Estimated by a model fitted to DFT

polar orthorhombic hafnium(IV) oxide (space group Pca21, No. 29), Sn_Hf–B_Hf center by ML-HSE06 hybrid DFT (remark: shallow levels aren't counted) → acceptor level (0/-1) above Ev 1.12 eV